# Properties predicted by machine learning for known or invented materials (not simulated directly)

Q: What does ML-r2SCAN with HSE06 band edges give for a NbB/ZnO (0001) Schottky contact (remark: this method failed a lab check)?
A: The electron barrier is -0.49 eV.

Task: estimate the ML-r2SCAN with HSE06 band edges result for In on 4H-SiC(0001) (remark: this method failed a lab check).
Answer: electron barrier 1.26 eV

Task: estimate the ML-r2SCAN with HSE06 band edges result for a Hf2Si/GaAs (001) Schottky contact (remark: this method failed a lab check).
Answer: electron barrier 0.54 eV

Q: What does ML-r2SCAN with HSE06 band edges give for a TaPt3/H-terminated diamond (001) Schottky contact (remark: this method failed a lab check)?
A: The electron barrier is 4.90 eV.

Q: What does ML-r2SCAN with HSE06 band edges give for an Y3Au2/Si (001) Schottky contact (remark: this method failed a lab check)?
A: The electron barrier is 0.13 eV.

Task: estimate the ML-r2SCAN with HSE06 band edges result for Ti2Ga3 on diamond(001) (remark: this method failed a lab check).
Answer: electron barrier 3.82 eV

Task: estimate the ML-r2SCAN with HSE06 band edges result for Pd5B2 on ZnSe(001) (remark: this method failed a lab check).
Answer: electron barrier 1.14 eV

Q: What does ML-r2SCAN with HSE06 band edges give for an YPb3/AlN (0001) Schottky contact (remark: this method failed a lab check)?
A: The electron barrier is 2.38 eV.